Q: What does ML-DFT-r2SCAN give for Mg4Zr8V7Ga4W in P-1?
A: The states at the Fermi level is 0.679 per eV per atom.

Task: estimate the ML-DFT-r2SCAN result for cubic titanium aluminum arsenide (Ti3AlAs) in Pm-3m.
Answer: mean interband ε2 from 800 to 2500 nm 37.0